Estimates, from a fitted model

For each compound: ML-estimated band gap [electron volts]; ML-estimated formation enthalpy [eV atom⁻¹]
Cd0.73Hg0.27Se (F-43m, no. 216) 0.89 -0.58
LuFeS2.46O0.54 1.01 -1.65
Cu3NbO7 1.74 -1.32
LaMg2GaTe5 1.16 -1.06
Tl0.3Rb0.7DySe2 2.23 -1.81
PdZnCaO4 1.78 -1.74
Sr3K2CsP4ClO14 6.79 -2.92
KCuGeSeS2 1.90 -0.75
Dy7O5Cl11 5.71 -3.13
Ba0.5Mg2.5N2 2.67 -0.87
Nd(AlS2)3 2.81 -1.63
CeRb3Br6 3.10 -2.12
Cd2GeSe4 1.83 -0.56
CaCu0.3Zn0.7O2 (P4/mmm) 2.48 -2.34
Cs2LiLuBr6 6.15 -2.15
Cs2BaNb2Se11 1.51 -0.99